Surrogate-model predictions

We ran estimated r2SCAN+rVV10 on Fm-3m PtIn2(111) on R-3c LaAlO3(01-12) (remark: this method failed a lab check: work of separation) and found that its work of separation (WoS) is 1.12 J/m².
We ran estimated r2SCAN+rVV10 on Pm-3m CuAu3(110) on C2/m NiPS3(001) (remark: this method failed a lab check: work of separation) and found that its work of separation (WoS) is 0.86 J/m².
We ran estimated r2SCAN+rVV10 on hexagonal PtSn(10-10) on top of hexagonal PdTe(10-11) and found that its work of separation (WoS) is 1.36 J/m².
We ran estimated r2SCAN+rVV10 on R-3m NiCl2(0001) on I4/mmm Pr2O2Te(101) and found that its work of separation (WoS) is 0.3 J/m².
We ran estimated r2SCAN+rVV10 on Cmcm ZrSi2(001) on R-3m Bi2Te2S(0001) (remark: this method failed a lab check: work of separation) and found that its work of separation (WoS) is 0.53 J/m².
When cubic Sc3InN(100) on top of fcc Al(110) is calculated with estimated r2SCAN+rVV10, the work of separation (WoS) is 2.07 J/m².
When rhombohedral Bi4Se3(0001) on top of rhombohedral LaCuO2(11-20) is calculated with estimated r2SCAN+rVV10 (remark: this method failed a lab check: work of separation), the work of separation (WoS) is 0.47 J/m².
We ran estimated r2SCAN+rVV10 on orthorhombic MgB4(100) on top of rhombohedral Bi2Te3(0001) and found that its work of separation (WoS) is 0.49 J/m².
When Pm-3m PdCu3(110) on I-42m Cu2ZnGeS4(110) is calculated with estimated r2SCAN+rVV10 (remark: this method failed a lab check: work of separation), the work of separation (WoS) is 1.8 J/m².
We ran estimated r2SCAN+rVV10 on α-Po(100) on top of body-centered tetragonal In(101) and found that its work of separation (WoS) is 0.74 J/m².
We ran estimated r2SCAN+rVV10 on hexagonal ScAl3C3(0001) on top of marcasite-type OsSb2(010) and found that its work of separation (WoS) is 2.76 J/m².
When I-42d CuPN2(100) on Pnma GeSe(100) is calculated with estimated r2SCAN+rVV10, the work of separation (WoS) is 1.72 J/m².
When orthorhombic HfSi2(021) on top of 1T-PdTe2(0001) is calculated with estimated r2SCAN+rVV10, the work of separation (WoS) is 1.06 J/m².
When Pm-3m LaCd(100) on P21/m Nb2Se3(10-1) is calculated with estimated r2SCAN+rVV10, the work of separation (WoS) is 1.88 J/m².
When C15 YNi2(111) on top of monoclinic NbAs2(10-1) is calculated with estimated r2SCAN+rVV10, the work of separation (WoS) is 2.86 J/m².
When R-3m Sb2Te3(0001) on P42/mnm SnO2(110) is calculated with estimated r2SCAN+rVV10, the work of separation (WoS) is 0.4 J/m².
When rhombohedral As(0001) on top of β′-NbRu(101) is calculated with estimated r2SCAN+rVV10, the work of separation (WoS) is 2.2 J/m².
We ran estimated r2SCAN+rVV10 on hexagonal Ti5Si3(10-10) on top of A15 Nb3Te(110) and found that its work of separation (WoS) is 5.36 J/m².
We ran estimated r2SCAN+rVV10 on cubic LaZn(100) on top of cubic BP(110) (remark: this method failed a lab check: work of separation) and found that its work of separation (WoS) is 2.39 J/m².
We ran estimated r2SCAN+rVV10 on C49 ZrSi2(021) on top of rock-salt PaN(100) and found that its work of separation (WoS) is 2.06 J/m².
When Pm-3m VTc(110) on Im-3m Li(111) is calculated with estimated r2SCAN+rVV10, the work of separation (WoS) is 2.26 J/m².
We ran estimated r2SCAN+rVV10 on MoSi2-type TaNi2(110) on top of α-Pt2Si(100) and found that its work of separation (WoS) is 3.94 J/m².
When trigonal MgI2(01-11) on top of trigonal CaZn2As2(10-11) is calculated with estimated r2SCAN+rVV10, the work of separation (WoS) is 0.55 J/m².
When orthorhombic Fe3C(110) on top of β′-NbRu(110) is calculated with estimated r2SCAN+rVV10, the work of separation (WoS) is 4.36 J/m².
When cubic ZrO2(110) on top of M'-GdTaO4(001) is calculated with estimated r2SCAN+rVV10, the work of separation (WoS) is 1.59 J/m².
When Fd-3m Bi2Ru2O7(110) on C2221 Y3TaO7(100) is calculated with estimated r2SCAN+rVV10 (remark: this method failed a lab check: work of separation), the work of separation (WoS) is 2.02 J/m².
When cubic Cu3TaSe4(110) on top of tetragonal SnO(001) is calculated with estimated r2SCAN+rVV10, the work of separation (WoS) is 0.55 J/m².
When α-V3S(110) on top of cubic MgAg(110) is calculated with estimated r2SCAN+rVV10, the work of separation (WoS) is 2.01 J/m².
When orthorhombic Si2CN4(100) on top of tetragonal Cu2ZnSiTe4(110) is calculated with estimated r2SCAN+rVV10, the work of separation (WoS) is 0.81 J/m².
We ran estimated r2SCAN+rVV10 on MAX-phase Ti2AlN(10-10) on top of orthorhombic Nb2B3(010) and found that its work of separation (WoS) is 3.38 J/m².
When orthorhombic CsCuO(010) on top of hexagonal Al5C3N(0001) is calculated with estimated r2SCAN+rVV10, the work of separation (WoS) is 0.35 J/m².
We ran estimated r2SCAN+rVV10 on monoclinic HfTe3(001) on top of orthorhombic CaH2(011) (remark: this method failed a lab check: work of separation) and found that its work of separation (WoS) is 0.47 J/m².